Estimated by a model fitted to DFT

| Compound | Symmetry | Case | Method | Remark | Result |
|---|---|---|---|---|---|
| 4H-SiC | - | nearest-neighbor Ga(Si)–Ba(C) pair | surrogate hybrid DFT (HSE06) | shallow levels aren't counted | transition level above valence band (0/-1) 1.71 eV |
| baddeleyite-type HfO₂ | - | nearest-neighbor Sn(Hf)–I(O) pair | surrogate hybrid DFT (HSE06) | - | binding energy (positive if they attract) (I_O(+1) + Sn_Hf(-2) → I_O–Sn_Hf(-1)) 1.22 eV |
| m-ZrO₂ | - | nearest-neighbor V(O)–Te(O) pair | estimated hybrid DFT (HSE06) | shallow levels aren't counted | transition level below conduction band (-1/-2) 0.13 eV |
| theta-Al₂O₃ | - | nearest-neighbor Sn(Al)–F(O) pair | surrogate hybrid DFT (HSE06) | - | binding energy (positive if they attract) (between neutral defects) 3.09 eV |
| wurtzite GaN | P6₃mc | nearest-neighbor Gaᵢ–Beᵢ pair | ML-hybrid DFT (HSE06) | shallow levels aren't counted | transition level above valence band (+2/+1) 2.59 eV |